According to ML-r2SCAN, a largely disordered Zr₃Sr electrode on amorphous HfO₂ (remark: a learned potential made the glass) has a W_sep (unrelaxed) of 3.69 J m⁻².
According to ML-HSE06, a C-on-P substitution in RhP₂ (P2₁/c) (remark: further charges may be stable) has a transition level ε(-/0) measured from the VBM of 0.05 eV.